## Hf₃Mg₅Sn₂Au₁₀ intermetallic in P4/mmm, tetragonal
ML-r2SCAN, quasi-harmonic to first order results
mean linear thermal expansion coefficient at 300 K from r2SCAN: 16.0 ×10⁻⁶ K⁻¹